Estimated by a model fitted to DFT

We ran ML-HSE06 on Cu on Sn's site next to interstitial Sn in rutile SnO2 (P42/mnm) and found that its binding energy (positive if they attract) (Cu_Sn(-3) + Sn_i(+2) → Cu_Sn–Sn_i(-1)) is 4.28 eV.

When Mn migration by the interstitial mechanism in GeO2 (P3121) (α-quartz, charge +3) is calculated with ML-estimated HSE06, the migration barrier is 0.36 eV.